We used a machine-learned model to estimate what the named method would give for every value below; these are not calculations or measurements. Some random noise has been added.

Going by estimated HSE06, the binding energy E$_b$ (> 0 is attractive) for neutral pair from neutral constituents for the complex formed by interstitial hafnium and a substitutional lanthanum atom in diamond-cubic germanium should be 2.32 eV.
As for Mn on Ge's site next to interstitial S in zinc-blende SiGe (F-43m, an ordered alloy), the binding energy Eb for neutral pair from neutral constituents (positive if bound) with estimated HSE06 comes out at 1.7 eV.
Estimated HSE06 predicts the E_b (energy cost of separating the pair) for neutral defects for Cd on Si's site next to Nb on Si's site in diamond cubic Si (Fd-3m) to be 1.27 eV.
The estimated HSE06 number for the pair binding energy for neutral defects (> 0 is attractive) of the (Co_i–Fe_i) defect complex in Si (silicon) is 1.5 eV.
The binding energy (positive if they attract) (between neutral defects) for an Au–Zn defect pair (Au(Si)–Zn(Si)) in silicon, according to estimated HSE06, is 1.1 eV.
The estimated HSE06 result for the sequential binding energy (energy with which the preformed neutral cluster holds one further neutral interstitial) of diamond-cubic Ge (Fd-3m) containing the N interstitial attached to a single PV defect is about 3.1 eV.
Note on the complex formed by a vanadium interstitial and Ta at a substitutional site in Ge: Eb (neutral defects, positive = bound) with estimated HSE06 is about 1.9 eV.
Result for an interstitial Zr atom attached to the dopant-decorated vacancy Bi4V in Si-I, estimated HSE06 level, neutral-interstitial binding energy: 1.21 eV.
